Rough figures, taken from calculations and perturbed at random.

Question: For vacancy-assisted diffusion of substitutional Cu on Au sites in fcc Au, what is the solute-vacancy binding energy (positive = attractive) in approximate r2SCAN meta-GGA? Answer: about -0.02 eV.
What does approximate r2SCAN meta-GGA give for the (0/−) acceptor level above the valence band of the complex formed by a Hf-for-Si substitution and a Hf-for-Si substitution in quartz (SiO₂) (P3₂21)? 6.20 eV.
With exchange and correlation described by approximate r2SCAN+rVV10 with HSE06 band edges, the n-type barrier height for RbYS₂(101̄4) contacted by TaNi₂(110) (remark: this method failed a lab check: a barrier's change between two metals on one substrate) is 0.81 eV.
With the approximate r2SCAN meta-GGA functional, the dopant energy when replacing phosphorus in the seventh atomic layer on the In₀.₅Ga₀.₅P side, referenced to the principal interface site for interfacial P-site N in the In₀.₅Al₀.₅P/In₀.₅Ga₀.₅P(001) heterostructure (1.55×10¹⁴ cm⁻²) works out to about 0.7 eV.
For vacancy-assisted diffusion of substitutional Sn on La sites in hexagonal La₂O₃ (-2 charge state), the approximate r2SCAN meta-GGA activation barrier for 3D migration (upper bound) is 1.8 eV.
If you need the CBM of MgSe₀.₄₃₇₅Te₀.₅₆₂₅ relative to Hg₀.₃₁₂₅Cd₀.₆₈₇₅S₀.₄₃₇₅Te₀.₅₆₂₅ for the Hg₀.₃₁₂₅Cd₀.₆₈₇₅S₀.₄₃₇₅Te₀.₅₆₂₅/MgTe₀.₅₆₂₅Se₀.₄₃₇₅ interface on GaSb(001), approximate HSE06 with spin–orbit coupling gives about 1.48 eV.
Approximate HSE06 hybrid DFT puts the metastable (2+/+) double donor level below the conduction band for Si on Y's site next to interstitial O in cubic Y2O3 (Ia-3) at 5.37 eV.
The approximate r2SCAN meta-GGA lowest total energy found for defects 4.73 Å apart minus that of the nearest pair in the +3 charge state for the complex formed by a La-for-Sr substitution and an O vacancy in tetragonal SrTiO₃ (remark: sensitive to the host's soft mode; the perfect host can distort, which the reference lacks) is -0.04 eV.
Using approximate r2SCAN meta-GGA, we find that the GB segregation free energy for Ta dissolved in Ti at 850 K is -0.5 eV.
For vacancy-assisted diffusion of substitutional C on O sites in bixbyite Y₂O₃ (-2 charge state) (remark: At the highest saddle the closed shell isn't the lowest electronic state), the approximate HSE06 hybrid DFT highest solute-jump saddle-point energy E_sp is 2.15 eV.
Result for W2B on GaN(10-10) (remark: this method failed its lab check), approximate r2SCAN with HSE06 band edges level, p-type barrier height: 2.19 eV.
Here the band offset shift (Si₀.₅Ge₀.₅ − Ge) for lead replacing germanium or silicon at the interface of Si₀.₅Ge₀.₅ grown on (001)-oriented germanium (1.55×10¹⁴ cm⁻²) (remark: the alloy is an ordered stand-in) is given by approximate r2SCAN meta-GGA as about 0.0 eV.
The value we adopt for the approximate HSE06 hybrid DFT pairing energy (isolated defects minus complex) for neutral defects of C on N's site next to a vacancy of N in beta-Si3N4 (P63/m) is about 1.8 eV.
What does approximate r2SCAN meta-GGA give for the activation barrier for 3D migration (upper bound) of interstitial Cu (Cuᵢ) diffusion in α-quartz SiO₂ (+1 charge state)? about 0.71 eV.
Within approximate HSE06 hybrid DFT, the highest solute-jump saddle-point energy E_sp for vacancy-assisted diffusion of substitutional Hf on In sites in bixbyite In₂O₃ (-2 charge state) comes to about 2.99 eV.
